ML estimates for materials that may not exist (not calculations).

When a F substitutional on O (F_O) in NdMoO4Br in P-1, #2 is calculated with ML-r2SCAN with HSE06 band edges (remark: further charges may be stable; 4f levels left out), the (+/0) charge transition level above the VBM is 1.9 eV.
We ran ML-HSE06 on a Mg substitutional on Cu (Mg_Cu) in LaBiCu2O2S2 in P4mm, #99 (remark: further charges may be stable) and found that its (+/0) charge transition level above the VBM is 1.3 eV.
When interstitial H in Ti3O3N2 in Cmcm is calculated with ML-DD-RSH-CAM (remark: further charges may be stable), the (+/0) charge transition level above the VBM is 2.9 eV.
When S on the In site (S_In) in InGa5S6 in Cm, #8 is calculated with ML-HSE06 (remark: further charges may be stable), the (+/0) charge transition level above the VBM is 0.6 eV.